Machine-learning estimates, not calculations

crystal	method	remark	result
Pnma HfSi(110) on P-6m2 NbN(10-10)	surrogate r2SCAN+rVV10	-	work per unit area to separate the interface into two free surfaces 2.09 J m⁻²
Pmmn Ag3Sn(100) on Cmcm TiSi2(010)	surrogate r2SCAN+rVV10	-	work per unit area to separate the interface into two free surfaces 2.16 J m⁻²
Al(001) coating on ZnTiO3(0001)	surrogate r2SCAN+rVV10	this method failed a lab check: a work of adhesion's change between two substrates	reversible work per unit area to separate the interface into two free surfaces 1.06 J m⁻²
L12 CuAu3(100) on cubic TmAu(100)	surrogate r2SCAN+rVV10	-	work per unit area to separate the interface into two free surfaces 3.43 J m⁻²
P63/m Nb3Se4(11-20) on Pm-3m Ni3Si(100)	surrogate r2SCAN+rVV10	-	work per unit area to separate the interface into two free surfaces 2.07 J m⁻²
Ir(001) coating on LaGaO3(100)	surrogate r2SCAN+rVV10	this method failed a lab check: a work of adhesion's change between two substrates	reversible work per unit area to separate the interface into two free surfaces 1.99 J m⁻²
bcc Cs(110) on orthorhombic Pd3S(001)	surrogate r2SCAN+rVV10	-	work per unit area to separate the interface into two free surfaces 1.29 J m⁻²
hexagonal Nb3Te4(10-10) on cubic MnS(100)	surrogate r2SCAN+rVV10	this method failed a lab check: work of separation	work per unit area to separate the interface into two free surfaces 0.98 J m⁻²